Estimated by a model fitted to DFT

| crystal | system | functional | result |
|---|---|---|---|
| rhombohedral perovskite LaAlO3 | In on La's site next to Sr on Al's site | ML-estimated HSE06 | binding energy of the +1 complex 0.85 eV |
| diamond cubic Si | Cr on Si's site next to interstitial Si | estimated HSE06 | binding energy of the pair in charge state +2 1.42 eV |
| cuprite Cu2O | N_O substitution next to the Cu vacancy | ML-estimated HSE06 | binding energy with pair and constituents neutral 1 eV |
| zinc-blende CdTe | Br_Te-Fe_Cd complex | ML-predicted HSE06 | pair binding energy for a Fermi level at mid-gap 0.21 eV |